Estimated by a model fitted to DFT

ML-predicted r²SCAN+rVV10 run on P63/mmc Cd(0001) on F-43m BP(110) (remark: this method failed a lab check: work of separation) finished: work of separation W_sep = 1 J/m²
ML-predicted r²SCAN+rVV10 run on Li (110) [Im-3m]/ThNiSn (100) [F-43m] stack (remark: this method failed a lab check: work of separation) finished: work of separation W_sep = 1.39 J/m²
ML-predicted r²SCAN+rVV10 run on YSi2 (11-20) [P6/mmm]/Be (0001) [P63/mmc] stack finished: work of separation W_sep = 1.87 J/m²
ML-predicted r²SCAN+rVV10 run on Ca (111) coating on C54-type TiSi2 (001) (remark: this method has passed no lab check, and failed one on pairs that react) finished: work of separation W_sep = 1.81 J/m²